Surrogate-model predictions

α-Al2O3 (#167), Sc_Al–Hf_Al; estimated HSE06 (remark: shallow levels aren't counted); donor level (+/0) below Ec 1.77 eV
rhombohedral LaAlO3, Ca hopping between interstitial positions, charge state +2; ML-estimated HSE06; migration barrier 1.5 eV
diamond cubic Si (#227), Zn_Si–Fe_Si; surrogate HSE06 (remark: shallow levels aren't counted); donor level (+/0) below Ec 1 eV
3C-SiC, In hopping between interstitial positions, charge state +3; ML-estimated r2SCAN; migration barrier 3.01 eV
wurtzite AlN, Hf_Al–As_N; estimated HSE06; pairing energy for (As_N–Hf_Al)^{•••} from As_N^{••} + Hf_Al^{•} (positive = bound) -0.79 eV
alpha-SnO (P4/nmm), In on Sn's site next to interstitial Fe; ML-predicted HSE06; pairing energy for Fermi energy at the valence band edge (positive = bound) 0.69 eV
Ga2O3 (C2/m), I migration by the vacancy mechanism, β-phase, on O's site, paired with a vacancy of O, charge +1; ML-HSE06; migration barrier 3.84 eV
quartz (SiO2) (#154), Zr_Si–Nb_Si; surrogate HSE06; pairing energy for (Nb_Si–Zr_Si)′ from Nb_Si′ + Zr_Si^{×} (positive = bound) 0.62 eV
h-BN (#194), H_i–Ga_B; surrogate HSE06 (remark: shallow levels aren't counted); transition level (+/−) above Ev 2.96 eV
zinc-blende GaAs (#216), Li_i–Fe_i; ML-estimated HSE06; pairing energy for (Fe_i–Li_i)^{•} from Fe_i^{×} + Li_i^{•} (positive = bound) 0.14 eV
ordered Hf0.5Zr0.5O2 (#7), Ta_Hf–P_Hf, an ordered alloy; estimated HSE06 (remark: shallow levels aren't counted); acceptor level (0/−) below Ec 0.81 eV
β-Si3N4 (#176), O_i–Te_N; surrogate HSE06; pairing energy for (Te_N–O_i)^{••} from Te_N^{••} + O_i^{×} (positive = bound) 1.7 eV
bixbyite Y2O3, P_O–F_O; surrogate HSE06; pairing energy for (F_O–P_O)^{••••••} from F_O^{•} + P_O^{•••••} (positive = bound) -1 eV
bixbyite In2O3 (Ia-3), Cd on In's site next to Cd on In's site; ML-estimated HSE06; pairing energy for (Cd_In–Cd_In)′ from Cd_In′ + Cd_In^{×} (positive = bound) 0.33 eV
wurtzite ZnO, F_i–As_Zn; ML-estimated HSE06; pairing energy for Fermi energy at the valence band edge (positive = bound) 0.74 eV
rutile GeO2 (P42/mnm), vacancy of Ge next to a vacancy of Ge; ML-predicted HSE06 (remark: shallow levels aren't counted); triple acceptor level (2−/3−) above Ev 2.09 eV